Neural-network predictions for real and hypothetical materials (not simulated directly).

crystal & symmetry & system & theory & remark & transition level above valence band (+1/0) [eV] \\
\hline
RbTi3NbO9 & Pmn21 & interstitial Nb & ML-hybrid DFT (HSE06) & further charges may be stable & 3.75 \\
BAlP2 & R3m & interstitial P & ML-hybrid DFT (HSE06) & further charges may be stable & 0.71 \\